# Properties predicted by machine learning for materials that may not exist (not first-principles results)

amorphous In73Ba27 oxide / ML-r2SCAN+rVV10 (remark: a learned potential made the glass) / energy of formation ΔEf -2.06 eV per atom
a-Si29.8Sn9.9O21.7N38.6 / ML-r2SCAN+rVV10 (remark: a learned potential made the glass) / energy of formation ΔEf -1.45 eV per atom
a-Y33.1Al7.8O55N4.1 / ML-r2SCAN+rVV10 (remark: a learned potential made the glass) / energy of formation ΔEf -3.56 eV per atom
nickel-tantalum-boron amorphous alloy (42 at.% Ni, 29 at.% Ta and 29 at.% B) / ML-DFT-r2SCAN (remark: a learned potential made the glass) / energy of formation ΔEf -0.26 eV per atom
amorphous gallium-hydrogen (73 at.% Ga and 27 at.% H, density 2.646 g/cm³) / ML-r2SCAN+rVV10 (remark: a learned potential made the glass) / energy of formation ΔEf 0.21 eV per atom
amorphous Ti46Si45Fe9 / ML-DFT-r2SCAN (remark: a learned potential made the glass) / energy of formation ΔEf -0.45 eV per atom
amorphous As49Hf40Ca7P4 oxide / ML-r2SCAN+rVV10 (remark: a learned potential made the glass) / energy of formation ΔEf -2.61 eV per atom
amorphous Zn80In13Sn7 oxide / ML-r2SCAN+rVV10 (remark: a learned potential made the glass) / energy of formation ΔEf -1.59 eV per atom
a-Si-Al-Mg-O (cation ratio Si:Al:Mg = 60:20:20) / ML-r2SCAN+rVV10 (remark: a learned potential made the glass) / energy of formation ΔEf -3.01 eV per atom
iron-cobalt-gallium-boron amorphous alloy (51 at.% Fe, 28 at.% Co, 8 at.% Ga and 13 at.% B) / ML-DFT-r2SCAN (remark: a learned potential made the glass) / energy of formation ΔEf 0.02 eV per atom
a-Zn-Si-Al-Sn-O (cation ratio Zn:Si:Al:Sn = 66:16:10:8) / ML-r2SCAN+rVV10 (remark: a learned potential made the glass) / energy of formation ΔEf -2.05 eV per atom
a-La-Si-W-O (cation ratio La:Si:W = 62:21:17) / ML-r2SCAN+rVV10 (remark: a learned potential made the glass) / energy of formation ΔEf -3.34 eV per atom
a-Si-La-Sr-O (cation ratio Si:La:Sr = 57:40:3) / ML-r2SCAN+rVV10 (remark: a learned potential made the glass) / energy of formation ΔEf -3.36 eV per atom
amorphous Zn87Ga7Fe6 oxide / ML-r2SCAN+rVV10 (remark: a learned potential made the glass) / energy of formation ΔEf -1.61 eV per atom
amorphous germanium-antimony-tellurium-selenium (12 at.% Ge, 28 at.% Sb, 9 at.% Te and 51 at.% Se) / ML-r2SCAN+rVV10 (remark: a learned potential made the glass) / energy of formation ΔEf -0.15 eV per atom
amorphous germanium-arsenic-tellurium (9 at.% Ge, 26 at.% As and 65 at.% Te) / ML-r2SCAN+rVV10 (remark: a learned potential made the glass) / energy of formation ΔEf 0.10 eV per atom
amorphous Zr56Ir37Ti7 / ML-DFT-r2SCAN (remark: a learned potential made the glass) / energy of formation ΔEf -0.66 eV per atom
a-Sn-Ga-Ge-O (cation ratio Sn:Ga:Ge = 49:37:14) / ML-r2SCAN+rVV10 (remark: a learned potential made the glass) / energy of formation ΔEf -1.81 eV per atom
amorphous Si67Hf19Zr14 oxynitride with 22% N / ML-r2SCAN+rVV10 (remark: a learned potential made the glass) / energy of formation ΔEf -2.70 eV per atom
nickel-copper-gallium-boron amorphous alloy (69 at.% Ni, 18 at.% Cu, 3 at.% Ga and 10 at.% B) / ML-DFT-r2SCAN (remark: a learned potential made the glass) / energy of formation ΔEf 0.03 eV per atom
amorphous zirconium-silicon-antimony-selenium (28 at.% Zr, 31 at.% Si, 36 at.% Sb and 5 at.% Se) / ML-r2SCAN+rVV10 (remark: a learned potential made the glass) / energy of formation ΔEf -0.28 eV per atom
a-Si-B-Sr-O (cation ratio Si:B:Sr = 40:38:22) / ML-r2SCAN+rVV10 (remark: a learned potential made the glass) / energy of formation ΔEf -2.92 eV per atom
amorphous germanium-silicon-selenium (55 at.% Ge, 17 at.% Si and 28 at.% Se) / ML-r2SCAN+rVV10 (remark: a learned potential made the glass) / energy of formation ΔEf 0.00 eV per atom
amorphous niobium-boron (55 at.% Nb and 45 at.% B) / ML-DFT-r2SCAN (remark: a learned potential made the glass) / energy of formation ΔEf -0.36 eV per atom
amorphous arsenic-tellurium-selenium (39 at.% As, 49 at.% Te and 12 at.% Se) / ML-r2SCAN+rVV10 (remark: a learned potential made the glass) / energy of formation ΔEf 0.10 eV per atom
amorphous La75Li13Fe12 / ML-DFT-r2SCAN (remark: a learned potential made the glass) / energy of formation ΔEf 0.09 eV per atom
amorphous Pb-doped WO3 (14 cation % Pb) / ML-r2SCAN+rVV10 (remark: a learned potential made the glass) / energy of formation ΔEf -2.21 eV per atom
non-crystalline aluminum hafnium scandium oxynitride (Al0.68Hf0.19Sc0.13O1.14N0.303) / ML-r2SCAN+rVV10 (remark: a learned potential made the glass) / energy of formation ΔEf -2.95 eV per atom
amorphous antimony-tellurium-selenium (16 at.% Sb, 67 at.% Te and 17 at.% Se) / ML-r2SCAN+rVV10 (remark: a learned potential made the glass) / energy of formation ΔEf 0.04 eV per atom
a-(La0.39B0.38Al0.23)2O3 / ML-r2SCAN+rVV10 (remark: a learned potential made the glass) / energy of formation ΔEf -3.27 eV per atom
amorphous indium-tellurium (21 at.% In and 79 at.% Te) / ML-r2SCAN+rVV10 (remark: a learned potential made the glass) / energy of formation ΔEf -0.11 eV per atom
amorphous indium-germanium-selenium (15 at.% In, 28 at.% Ge and 57 at.% Se) / ML-r2SCAN+rVV10 (remark: a learned potential made the glass) / energy of formation ΔEf -0.30 eV per atom